Machine-learning estimates, not calculations

{"compound": "niobium phosphide (001) on an AlInAs2(100) [zincblende (110)] substrate", "method": "estimated r2SCAN+rVV10", "remark": "this method failed a lab check: work of separation", "work of separation [J/m²]": 2.7}
{"compound": "silver subfluoride (01-11) on a CuAu(001) substrate", "method": "estimated r2SCAN+rVV10", "work of separation [J/m²]": 2.3}
{"compound": "Fm-3m ThN(100) on I41/a CaWO4(101)", "method": "estimated r2SCAN+rVV10", "remark": "this method failed a lab check: work of separation", "work of separation [J/m²]": 1.2}
{"compound": "calcium(111) on a CaTi2O4(010) substrate", "method": "estimated r2SCAN+rVV10", "work of separation [J/m²]": 1.8}